- Ag$_{4}$WO$_{5}$ (space group P$\bar{1}$): ML-r²SCAN shifted to the HSE06 gap optical anisotropy Δn in the long-wavelength limit 0.11
- TaCoV (space group Fmm2): ML-r2SCAN meta-GGA visible light transmittance of a 10 nm film 15 %
- orthorhombic Ra4SrSiGe2Se10 (space group Pnnm): ML-r2SCAN meta-GGA estimated lowest direct bandgap 1.9 eV
- BaFe$_{2}$(PO$_{4}$)$_{2}$ (space group P1), at 300 K: ML-r²SCAN+U κ$_{lat}$ (grain size 100 nm) 2.3 W m-1 K-1
- C$_{17}$H$_{19}$NO$_{3}$ (space group P2$_{1}$): ML-r²SCAN + SOC E$_{g}$ (r2SCAN+SOC) 3.7 eV
- O10H17Cl4N3V (space group P-1): ML-HSE06 hybrid DFT estimated lowest direct bandgap 4.0 eV
- La$_{8}$Ni$_{3}$IrPd$_{3}$Pt (space group R$\bar{3}$): ML-r2SCAN meta-GGA localized surface plasmon resonance quality factor −ε$_{1}$/ε$_{2}$ at 633 nm 0.1
- Ti$_{3}$TaCo$_{8}$ (space group R3m): ML-r2SCAN meta-GGA spectral width of the indefinite-permittivity range 0.00 eV
- ScBe$_{3}$InC$_{3}$ (space group R3m): ML-r2SCAN meta-GGA Young modulus 294 GPa
- Hf$_{2}$O(VO$_{4}$)$_{2}$ (space group Pnnm): ML-r2SCAN meta-GGA phonon free energy F$_{ph}$(100 K) 70 meV per atom
- Y$_{3}$RuSi$_{3}$ (space group C2/m): ML-r2SCAN meta-GGA absolute spin polarisation at the Fermi level 9 %
- PrNi$_{2}$ScO$_{5}$ (space group P2$_{1}$/c): ML-r²SCAN+U (remark: 4f levels left out) estimated lowest direct bandgap 3.1 eV